# Learned estimates of DFT results for real and hypothetical materials

Within ML-r²SCAN+U, a (012)-oriented surface of MnNbO4 (manganese niobium oxide) (P-1, no. 2) (from the bulk band edges) is found to have an E_vac − E_VBM of 6.72 eV. Ga2In4Sb2Se3 (P6_3/mmc, no. 194) was studied in ML-HSE06, where its predicted band gap equals 0.46 eV. NbAl3 on Ge(110) was studied in ML-r²SCAN, where its interfacial energy equals 1.24 J m-2. Within ML-HSE06, Mg6GaBi2Au3 intermetallic (R3m, no. 160) is found to have a predicted band gap of 0.00 eV.